Estimates, from a fitted model

Columns: ML-estimated highest Γ-point phonon frequency [cm⁻¹]; ML-estimated average atomic volume [Å³]; ML-estimated shear modulus μ [GPa]; ML-estimated bulk modulus B [GPa]; ML-estimated formation enthalpy [eV/atom]
MnWS4: 444 20 22.8 40.4 -0.74
MnFe$_{7}$Te$_{3}$PO$_{24}$: 917 11.4 63 150 -1.63
VAg(SbSe$_{3}$)$_{2}$: 293 25 13.1 34.0 -0.36
Na$_{6}$Cd$_{16}$As$_{7}$: 187 24 19.1 40.5 -0.28
Ti$_{0.81}$Ge$_{0.19}$N: 668 10.1 141 248 -1.45
Tl$_{3}$PS$_{3}$: 468 26 6.3 21.0 -0.39
Sr$_{0.97}$Ba$_{0.03}$SeO$_{4}$: 913 14.6 29.1 60 -1.94
Ba$_{3}$(PS$_{4}$)$_{2}$: 592 26 19.0 37.3 -1.53
NbTe$_{4}$Pt: 233 26 23.7 45.6 -0.40
ErAsO$_{4}$: 899 12.8 62 144 -2.72
GaHIN: 2297 19.9 17.2 30.6 -0.50
KSiNO: 1107 13.8 47.1 83 -1.96
TiFeBi0.55Nd0.45PbO6: 725 12.7 53 118 -2.26
holmium hexaboride: 1318 9.7 83 168 -0.44
Na$_{2}$Ca(GeO$_{3}$)$_{2}$ (R-3m, rhombohedral): 846 13.9 32.3 66 -2.32
La$_{2}$NbAsO$_{8}$: 877 13.9 49.5 119 -3.04
Ba$_{2}$CoSi$_{3}$: 447 25 28.5 45.4 -0.50
Sr$_{3}$CoN$_{3}$: 822 19.4 31.6 66 -0.71
PTe: 334 26 15.9 25.8 0.02
Mg$_{2}$Mo$_{2}$IrO$_{10}$: 927 12.5 40.6 88 -2.06
molybdenum tetrachloride: 446 24 9.4 17.3 -1.02
Sr2LaMn2As2F5: 372 18.3 35.1 63 -2.82
SnTe$_{0.9}$S$_{0.1}$: 89.8 31 20.5 37.6 -0.32
KYTe$_{2}$O$_{8}$: 810 14.0 39.3 84 -1.94
KSi$_{10}$: 509 19.5 52 80 -0.05
Ti2H8C16Cl2O2: 3222 12.1 8.3 14.7 -0.23
BiV$_{0.85}$Co$_{0.15}$O$_{4}$: 916 13.7 35.7 71 -1.89
yttrium chromium borate: 1315 9.5 90 192 -2.75
Lu$_{0.75}$Er$_{0.25}$FeO$_{3}$: 679 11.3 85 184 -2.83
PrSeO$_{3}$F: 802 14.8 30.4 66 -2.63
TiGdBiSe$_{5}$: 258 25 23.4 47.7 -1.21
CFNaS: 1305 17.3 8.7 17.2 -1.19